# Predictions of a model fitted to DFT for materials that may not exist

| compound | symmetry | case | method | remark | result |
|---|---|---|---|---|---|
| Ag2F(10-10) on CaCN2(01-12) | - | - | ML-r2SCAN+rVV10 with HSE06 band edges | this method failed a lab check | electron barrier height 3.62 eV |
| Sc2CoO4 | I4/mmm, #139 | (103) slab, from the bulk band edges | ML-DFT-HSE06 | - | ionization energy 5.59 eV |
| Pd(110) on rhombohedral BaTiO3(11-20) | - | - | ML-r2SCAN+rVV10 with HSE06 band edges | this method failed a lab check | electron barrier height 0.76 eV |
| Zr4Os2C | Fd-3m, #227 | - | ML-r2SCAN, quasi-harmonic to first order | - | αV/3 at 300 K (r2SCAN) 6.4 10⁻⁶/K |